Machine-learning estimates, not calculations

1. cubic ScSe(100)/orthorhombic ScGe2(021) stack: estimated r²SCAN+rVV10 work of separation 1.34 J/m²